Surrogate-model predictions

[ML-estimated HSE06] monoclinic HfO₂ (space group #14), carbon–sulfur complex (Cᵢ–S_{O}): binding energy E_b (S_{O}⁰ + Cᵢ²⁺ -> (S_{O}-Cᵢ)²⁺, positive means attraction) = 1.04 eV